Estimated by a model fitted to DFT

We ran ML-estimated r2SCAN+rVV10 on Fm-3m Au(110) on P63/mmc K3Bi(10-10) (remark: this method failed a lab check: work of separation) and found that its work of separation is 1.22 J/m².
We ran ML-estimated r2SCAN+rVV10 on F-43m ZnSe(110) on R-3m SmSI(0001) and found that its work of separation is 0.2 J/m².
We ran ML-estimated r2SCAN+rVV10 on cubic FeCo(110)/tetragonal CrO$_{2}$(100) and found that its work of separation is 1.9 J/m².
We ran ML-estimated r2SCAN+rVV10 on orthorhombic YGe$_{3}$(010)/hexagonal Pt$_{2}$Si$_{3}$(0001) and found that its work of separation is 2.68 J/m².
When Cmcm CaAg(001) on Pnma SrRuO3(100) is calculated with ML-estimated r2SCAN+rVV10, the work of separation is 2.86 J/m².
When Fd-3m NdPt2(100) on P6/mmm ScB2(11-20) is calculated with ML-estimated r2SCAN+rVV10, the work of separation is 3.65 J/m².
We ran ML-estimated r2SCAN+rVV10 on the Mg(0001)/ZrC(110) interface (remark: this method has passed no lab check, and failed one on pairs that react) and found that its work of separation is 2.72 J/m².
When Ti(0001) deposited on LiCoO₂(0001) is calculated with ML-estimated r2SCAN+rVV10 (remark: this method failed a lab check: work of separation), the work of separation is 2.15 J/m².
We ran ML-estimated r2SCAN+rVV10 on cubic RuAl(110)/δ-UO$_{3}$(100) (remark: this method failed a lab check: work of separation) and found that its work of separation is 1.75 J/m².
We ran ML-estimated r2SCAN+rVV10 on R-3m Bi(0001) on Fm-3m ZrN(100) and found that its work of separation is 0.91 J/m².
We ran ML-estimated r2SCAN+rVV10 on orthorhombic TaNi$_{3}$(010)/tetragonal MgF$_{2}$(101) (remark: this method failed a lab check: work of separation) and found that its work of separation is 1.14 J/m².
We ran ML-estimated r2SCAN+rVV10 on C2/m Al2O3(100) on R-3m BaGeF6(01-12) and found that its work of separation is 0.58 J/m².
When tetragonal CuAu(101)/tetragonal Sn(110) is calculated with ML-estimated r2SCAN+rVV10, the work of separation is 1.87 J/m².
When Pm-3m MgAu(111) on Fm-3m CdO(100) is calculated with ML-estimated r2SCAN+rVV10 (remark: this method failed a lab check: work of separation), the work of separation is 1.55 J/m².
When hexagonal LiPd(0001)/AlB2-type YSi$_{2}$(10$\bar{1}$1) is calculated with ML-estimated r2SCAN+rVV10, the work of separation is 2.73 J/m².
When the Ru(0001)/VC(110) interface is calculated with ML-estimated r2SCAN+rVV10 (remark: this method has passed no lab check, and failed one on pairs that react), the work of separation is 5.34 J/m².